Surrogate-model predictions

tetragonal CoGa3(001) on top of orthorhombic Zn2SnO4(001) [spinel (100)] by ML-predicted r²SCAN+rVV10 (remark: this method failed a lab check: work of separation) → work per unit area to separate the interface into two free surfaces 2.02 J/m²
cubic V3Si(100) on top of orthorhombic MoGe2(001) by ML-predicted r²SCAN+rVV10 → work per unit area to separate the interface into two free surfaces 4.4 J/m²
P42/mnm MoO2(101) on P-6m2 WC(10-11) by ML-predicted r²SCAN+rVV10 → work per unit area to separate the interface into two free surfaces 3.79 J/m²
MAX-phase V2GaC(0001) on top of zircon-type YVO4(110) by ML-predicted r²SCAN+rVV10 (remark: this method failed a lab check: work of separation) → work per unit area to separate the interface into two free surfaces 2.34 J/m²
hexagonal Hf5Si3(10-10) on top of cubic Cu3NbS4(110) by ML-predicted r²SCAN+rVV10 (remark: this method failed a lab check: work of separation) → work per unit area to separate the interface into two free surfaces 2.6 J/m²
ThO2(111) covered by Al3Sc(111) by ML-predicted r²SCAN+rVV10 (remark: this method failed a lab check: a work of adhesion's change between two substrates) → reversible work per unit area to separate the interface into two free surfaces 0.89 J/m²
monoclinic Sr2Ru3O10(10-1) on top of TiO2(112) [I4_1/amd] by ML-predicted r²SCAN+rVV10 (remark: this method failed a lab check: work of separation) → work per unit area to separate the interface into two free surfaces 1.19 J/m²
Fm-3m Ag(111) on I-42d AgAlTe2(110) by ML-predicted r²SCAN+rVV10 (remark: this method failed a lab check: work of separation) → work per unit area to separate the interface into two free surfaces 0.93 J/m²
tetragonal ZrH2(112) on top of tetragonal TaRu(101) by ML-predicted r²SCAN+rVV10 → work per unit area to separate the interface into two free surfaces 2.84 J/m²
thortveitite-type In2Si2O7(010) on top of tetragonal ScVO4(101) by ML-predicted r²SCAN+rVV10 → work per unit area to separate the interface into two free surfaces 1.35 J/m²
Fm-3m ZrO2(110) on C2/c YNbO4(010) by ML-predicted r²SCAN+rVV10 → work per unit area to separate the interface into two free surfaces 1.31 J/m²
orthorhombic BaZnOS(110) on top of matlockite-type BaHBr(001) by ML-predicted r²SCAN+rVV10 → work per unit area to separate the interface into two free surfaces 0.65 J/m²
P42/mnm FeF2(110) on P3221 SiO2(10-11) by ML-predicted r²SCAN+rVV10 → work per unit area to separate the interface into two free surfaces 1.74 J/m²
tetragonal Cu2HgSiTe4(110) on top of B3 AlSb(110) by ML-predicted r²SCAN+rVV10 → work per unit area to separate the interface into two free surfaces 0.73 J/m²
cubic ScAuSn(110) on top of orthorhombic Ag2SO4(011) by ML-predicted r²SCAN+rVV10 → work per unit area to separate the interface into two free surfaces 1.74 J/m²
Pmn21 AgCu2PS4(010) on Pna21 ZnCl2(100) by ML-predicted r²SCAN+rVV10 → work per unit area to separate the interface into two free surfaces 0.61 J/m²
Immm Na2PtO2(011) on Pnma GdAlO3(110) by ML-predicted r²SCAN+rVV10 → work per unit area to separate the interface into two free surfaces 1.42 J/m²
antifluorite Ir2P(100) on top of orthorhombic BaI2(100) by ML-predicted r²SCAN+rVV10 (remark: this method failed a lab check: work of separation) → work per unit area to separate the interface into two free surfaces 0.73 J/m²
hexagonal Tc(0001) on top of monoclinic Cu2GeS3(010) by ML-predicted r²SCAN+rVV10 (remark: this method failed a lab check: work of separation) → work per unit area to separate the interface into two free surfaces 2.78 J/m²
Pnma NiSi(001) on Pmn21 Ag3PS4(010) by ML-predicted r²SCAN+rVV10 (remark: this method failed a lab check: work of separation) → work per unit area to separate the interface into two free surfaces 1.28 J/m²
β-DyH2(111) on top of hexagonal Ti(10-10) by ML-predicted r²SCAN+rVV10 → work per unit area to separate the interface into two free surfaces 2.29 J/m²
hexagonal LaZn5(0001) on top of 3C-Ag(100) by ML-predicted r²SCAN+rVV10 → work per unit area to separate the interface into two free surfaces 2.31 J/m²
hexagonal LiO(0001) on top of corundum-type Mg4Nb2O9(0001) by ML-predicted r²SCAN+rVV10 → work per unit area to separate the interface into two free surfaces 1.83 J/m²
hexagonal Ti2InN(10-10) on top of zircon GdVO4(100) by ML-predicted r²SCAN+rVV10 (remark: this method failed a lab check: work of separation) → work per unit area to separate the interface into two free surfaces 0.99 J/m²
Pm-3m FeCo(110) on I4/mmm Ba2ZnN2(101) by ML-predicted r²SCAN+rVV10 (remark: this method failed a lab check: work of separation) → work per unit area to separate the interface into two free surfaces 0.75 J/m²
body-centered cubic K(111) on top of hexagonal Ti2InN(0001) by ML-predicted r²SCAN+rVV10 → work per unit area to separate the interface into two free surfaces 1.04 J/m²
tetragonal SrAu2O4(112) on top of tetragonal InGaSb2(100) [zincblende (110)] by ML-predicted r²SCAN+rVV10 → work per unit area to separate the interface into two free surfaces 2.18 J/m²
orthorhombic Ag3PS4(010) on top of trigonal MgI2(0001) by ML-predicted r²SCAN+rVV10 → work per unit area to separate the interface into two free surfaces 0.23 J/m²
P-3m1 SrMg2Bi2(0001) on F-43m InAs(110) by ML-predicted r²SCAN+rVV10 → work per unit area to separate the interface into two free surfaces 0.7 J/m²
tetragonal FePt(100) on top of rhombohedral Bi2Se3(0001) by ML-predicted r²SCAN+rVV10 (remark: this method failed a lab check: work of separation) → work per unit area to separate the interface into two free surfaces 1.57 J/m²
MgCu2-type YPt2(111) on top of hexagonal ZrB2(10-11) by ML-predicted r²SCAN+rVV10 → work per unit area to separate the interface into two free surfaces 3.49 J/m²
orthorhombic NbB(010) on top of orthorhombic ScAlN2(010) [wurtzite (10-10)] by ML-predicted r²SCAN+rVV10 (remark: this method failed a lab check: work of separation) → work per unit area to separate the interface into two free surfaces 2.61 J/m²